Estimates for ideal, clean interfaces

When P4<sub>2</sub>/mnm CrO<sub>2</sub>(110) on top of P2<sub>1</sub>/c As<sub>2</sub>Se<sub>3</sub>(010) is calculated with ML-estimated r²SCAN+rVV10 (remark: this method failed a lab check: work of separation), the work of interfacial separation is 0.72 J m-2.
When Pm-3m PrHg(111) on top of R-3m B<sub>6</sub>O(0001) is calculated with ML-estimated r²SCAN+rVV10 (remark: this method failed a lab check: work of separation), the work of interfacial separation is 3.27 J m-2.
We ran ML-estimated r²SCAN+rVV10 on P4/mmm TiAl(110) on R-3m NaHoS2(0001) (remark: this method failed a lab check: work of separation) and found that its work of interfacial separation is 0.71 J m-2.
When P6<sub>3</sub>/mmc Hf(10-10) on top of R-3m RbTmS<sub>2</sub>(10-14) is calculated with ML-estimated r²SCAN+rVV10 (remark: this method failed a lab check: work of separation), the work of interfacial separation is 1.61 J m-2.
When Pb(001) on top of ThO<sub>2</sub>(111) is calculated with ML-estimated r²SCAN+rVV10 (remark: this method failed a lab check: a work of adhesion's change between two substrates), the work of separation (WoS) is 0.39 J m-2.
When Imm2 Cu<sub>2</sub>SnTe<sub>3</sub>(121) on top of I4/mcm Ta<sub>5</sub>Ge<sub>3</sub>(110) is calculated with ML-estimated r²SCAN+rVV10, the work of interfacial separation is 2.48 J m-2.
We ran ML-estimated r²SCAN+rVV10 on P21/c LaTaO4(001) on F-43m ZnSe(110) and found that its work of interfacial separation is 0.86 J m-2.
We ran ML-estimated r²SCAN+rVV10 on Pnma CaTiO<sub>3</sub>(001) on top of Pbcn CaNb<sub>2</sub>O<sub>6</sub>(010) and found that its work of interfacial separation is 1.33 J m-2.
We ran ML-estimated r²SCAN+rVV10 on Pnma Ru<sub>2</sub>Si(001) on top of Pmmn Cu<sub>3</sub>Al(021) and found that its work of interfacial separation is 3.89 J m-2.
We ran ML-estimated r²SCAN+rVV10 on Pm-3m ScAl<sub>3</sub>(110) on top of Fm-3m Co<sub>2</sub>MnSn(110) and found that its work of interfacial separation is 3.3 J m-2.
We ran ML-estimated r²SCAN+rVV10 on Pm-3m Sc<sub>3</sub>InN(100) on top of R-3c Ni<sub>3</sub>C(10-14) and found that its work of interfacial separation is 3.73 J m-2.
We ran ML-estimated r²SCAN+rVV10 on Ima2 Ba2In2O5(100) on P4/nmm LaOBr(001) and found that its work of interfacial separation is 0.91 J m-2.
We ran ML-estimated r²SCAN+rVV10 on I4/mmm WSi<sub>2</sub>(101) on top of P-3m1 Mg<sub>3</sub>Sb<sub>2</sub>(10-11) (remark: this method failed a lab check: work of separation) and found that its work of interfacial separation is 1.15 J m-2.
When P4<sub>1</sub>32 Nb<sub>3</sub>Al<sub>2</sub>C(100) on top of I4/mcm W<sub>5</sub>Si<sub>3</sub>(100) is calculated with ML-estimated r²SCAN+rVV10, the work of interfacial separation is 3.35 J m-2.
We ran ML-estimated r²SCAN+rVV10 on Fm-3m Pd(111) on top of R-3m GeSb<sub>2</sub>Te<sub>4</sub>(0001) (remark: this method failed a lab check: work of separation) and found that its work of interfacial separation is 1.76 J m-2.
When P6<sub>3</sub>/mmc Zr<sub>2</sub>InN(0001) on top of P4/nmm BiOBr(001) is calculated with ML-estimated r²SCAN+rVV10 (remark: this method failed a lab check: work of separation), the work of interfacial separation is 1.12 J m-2.
We ran ML-estimated r²SCAN+rVV10 on Fd-3m LiZn(100) on top of Pnnm OsSb<sub>2</sub>(101) (remark: this method failed a lab check: work of separation) and found that its work of interfacial separation is 2.04 J m-2.
When P4/nmm HfSiS(001) on top of R-3c AlF<sub>3</sub>(01-12) is calculated with ML-estimated r²SCAN+rVV10 (remark: this method failed a lab check: work of separation), the work of interfacial separation is 0.54 J m-2.
We ran ML-estimated r²SCAN+rVV10 on I4/mmm HfH<sub>2</sub>(112) on top of I4<sub>1</sub>md NbP(001) and found that its work of interfacial separation is 3.69 J m-2.
We ran ML-estimated r²SCAN+rVV10 on Pm-3m Sr<sub>3</sub>SnO(110) on top of P-3m1 TiTe<sub>2</sub>(0001) and found that its work of interfacial separation is 0.98 J m-2.
We ran ML-estimated r²SCAN+rVV10 on Im-3m W(100) on I41/amd ZrSiO4(110) (remark: this method failed a lab check: work of separation) and found that its work of interfacial separation is 1.88 J m-2.
When Fm-3m CaO(100) on P42/mnm ZnF2(100) is calculated with ML-estimated r²SCAN+rVV10, the work of interfacial separation is 0.58 J m-2.
When C2/m TaAs<sub>2</sub>(10-1) on top of P6<sub>3</sub>/mmc Ru(10-11) is calculated with ML-estimated r²SCAN+rVV10, the work of interfacial separation is 3.35 J m-2.
When Im-3m Li(100) on top of Cmc2<sub>1</sub> Ca<sub>3</sub>Ti<sub>2</sub>O<sub>7</sub>(100) is calculated with ML-estimated r²SCAN+rVV10 (remark: this method failed a lab check: work of separation), the work of interfacial separation is 1.05 J m-2.